Machine-learning estimates, not calculations

Ag (111)/PbWO$_{4}$ (101) (scheelite structure) / surrogate r2SCAN+rVV10 (remark: this method failed a lab check: a work of adhesion's change between two substrates) / ideal work of separation (W$_{sep}$): 0.54 J/m2
TiAl3-type NbGa$_{3}$ (112) on a B2 PrCd (100) substrate / surrogate r2SCAN+rVV10 / separation work: 2.47 J/m2
rhombohedral Al$_{2}$O$_{3}$ (01-12) on a scheelite-type SrZnF$_{4}$ (101) substrate / surrogate r2SCAN+rVV10 / separation work: 1.82 J/m2
cubic TiRu (110) on a cubic antiperovskite K$_{3}$OI (110) substrate / surrogate r2SCAN+rVV10 (remark: this method failed a lab check: work of separation) / separation work: 0.53 J/m2
orthorhombic Nb$_{2}$B$_{3}$ (010) on a Fe2P-type Pd$_{2}$Si (10-10) substrate / surrogate r2SCAN+rVV10 / separation work: 3.94 J/m2
hexagonal Nb$_{2}$GaC (0001) on a cubic CdF$_{2}$ (110) substrate / surrogate r2SCAN+rVV10 (remark: this method failed a lab check: work of separation) / separation work: 2.76 J/m2
CrB-type TaB (010) on a t-ZrO$_{2}$ (001) substrate / surrogate r2SCAN+rVV10 (remark: this method failed a lab check: work of separation) / separation work: 2.99 J/m2
Pna21 BeSiN2(100) on Cmcm Sr3Sn2O7(100) / surrogate r2SCAN+rVV10 / separation work: 1.65 J/m2
cubic TiPtGe (110) on a tetragonal CdGeAs$_{2}$ (101) substrate / surrogate r2SCAN+rVV10 / separation work: 1.77 J/m2
L12 ThRh$_{3}$ (110) on an orthorhombic LaLuO$_{3}$ (100) substrate / surrogate r2SCAN+rVV10 (remark: this method failed a lab check: work of separation) / separation work: 2.32 J/m2
Cmcm FeAl6(001) on Pm-3n Nb3Pt(111) / surrogate r2SCAN+rVV10 / separation work: 4.29 J/m2
Pnma TiB(210) on F-43m InP(110) / surrogate r2SCAN+rVV10 (remark: this method failed a lab check: work of separation) / separation work: 1.98 J/m2